Machine-learning estimates, not calculations

With ML-predicted DFT (r2SCAN), we obtain for W hopping between interstitial positions in orthorhombic Si2N2O (Cmc21, no. 36) (charge state 0) a migration barrier of 1.05 eV.
With estimated DFT (r2SCAN), we obtain for Ni hopping between interstitial positions in monoclinic ZrO2 (P21/c, no. 14) (charge state +1) a migration barrier of 2.5 eV.
With estimated DFT (r2SCAN), we obtain for Ta migration by the interstitial mechanism in CdTe (F-43m) (zinc-blende, charge +3) a migration barrier of 1.25 eV.
Calculations on Ca hopping between interstitial positions in 4H-SiC (P63mc, no. 186) (charge state +2) with estimated hybrid DFT (HSE06) yield a migration barrier of 2.46 eV.
With ML-hybrid DFT (HSE06), we obtain for Pd hopping between interstitial positions in polar orthorhombic HfO2 (Pca21, no. 29) (charge state 0) a migration barrier of 1.4 eV.
Calculations on Ga migration by the interstitial mechanism in SiO2 (P3221) (α-quartz, charge -1) with estimated hybrid DFT (HSE06) yield a migration barrier of 0.65 eV.
Calculations on Re migration by the interstitial mechanism in GaP (F-43m) (zinc-blende, charge +1) with ML-estimated DFT (r2SCAN) yield a migration barrier of 1.13 eV.
Calculations on W hopping between interstitial positions in α-quartz GeO2 (P3121, no. 152) (charge state +6) with estimated DFT (r2SCAN) yield a migration barrier of 1.68 eV.